Surrogate-model predictions

estimated r²SCAN+rVV10 run on cubic GaAs(100)/hexagonal ZnS(10-10) finished: work of separation = 0.72 J m-2